Surrogate-model predictions

| Crystal | Space group | System | Theory | Binding energy of the complex (positive if bound) for neutral pair from neutral constituents [eV] |
|---|---|---|---|---|
| monoclinic HfO2 | P21/c | Br on O's site next to a vacancy of Hf | ML-estimated HSE06 hybrid DFT | 6.84 |
| zinc-blende SiC | - | B incorporated on the Si sublattice next to Be incorporated on the Si sublattice (BSi–BeSi) | ML-estimated HSE06 hybrid DFT | 0.63 |